Predictions of a model fitted to DFT for known or invented materials (not first-principles results).

ML-r2SCAN meta-GGA run on AlBO3 (aluminium orthoborate) (I-4, tetragonal) finished: compressional wave velocity = 9.58 km/s
ML-r2SCAN+rVV10 run on C14H9ScN2O10 (P-1, triclinic) finished: compressional wave velocity = 4.59 km/s
ML-r2SCAN meta-GGA run on HfMnSb (P4/nmm, tetragonal) finished: compressional wave velocity = 3.93 km/s
ML-r2SCAN meta-GGA run on Zn4InAgIrAu3 (F-43m) finished: compressional wave velocity = 3.57 km/s